Estimates, from a fitted model

Columns: ML-estimated hardness [GPa]; ML-estimated Debye temperature θ_D [K]; ML-estimated formation enthalpy [eV atom⁻¹]
SrLu2WS7: 3.3 240 -1.6
Al8Fe17Pr17Co17Cu8Pt33: 5.1 250 -0.58
LuAl2Si2: 5.1 370 -0.41
Dy3Ag4Ge4: 3.8 290 -0.56
Fe2MnSi0.6Al0.4: 9 540 -0.24
Ag10Ge4S13: 1.6 200 -0.29
Al4SiGe4 (P63mc): 4.3 370 -0.07
TbTi7Ge4: 7.7 420 -0.69